| compound | symmetry | system | method | remark | result |
|---|---|---|---|---|---|
| AlAs0.5Sb0.5/GaAs0.6875Sb0.3125 on In0.375Ga0.625As(001) | - | - | ML-HSE06+SOC | this method failed a lab check | electron barrier from the first layer into the second -0.4 eV |
| AgMgF3 | R-3c | (10-14) surface, from the bulk band edges | ML-r2SCAN | - | ionization potential 7.0 eV |
| triclinic LaPaAl8C8 | P-1, #2 | - | ML-HSE06 | - | predicted band gap 0.9 eV |
| rhombohedral Zr3Al2C5 | R-3m, #166 | - | ML-r2SCAN | without LO-TO splitting | highest zone-center phonon frequency 799 cm⁻¹ |
| orthorhombic Li3Mn5Hg3Cl20 | Pnma, #62 | - | ML-r2SCAN+U+rVV10 | - | hole mass 8 m_e |
| β-Al1.25Ga0.75O3/β-Al0.25In0.25Ga1.5O3 heterostructure on a (010) β-AlGaO3 substrate | - | - | an ML model of a dielectric-dependent hybrid+SOC | this method failed a lab check | hole barrier from the first layer into the second -0.1 eV |
| amorphous SiO2/HfO2 with an oxide layer of 75% B and 25% Tl | - | - | ML-r2SCAN | a learned potential made the glass; this method failed a lab check; the HfO2 is largely crystalline | threshold shift -0.65 V |
| TaB2/InAs(110) interface | - | - | ML-r2SCAN | - | interface energy 1.4 J/m² |